Sr2InAlO5 [P1], (-121) surface
functional: ML-DFT (r2SCAN)
surface energy σ: 1.3 J/m2

TlAg(SeO4)2 [C2/m], (001) surface
functional: ML-DFT (r2SCAN)
surface energy σ: 0.3 J/m2